Neural-network predictions for materials that may not exist (not first-principles results).

1. SrCo(CO3)2(10-14) slab [R-3, No. 148], from the bulk band edges: ML-HSE06 hybrid DFT electron affinity (EA) 1.8 eV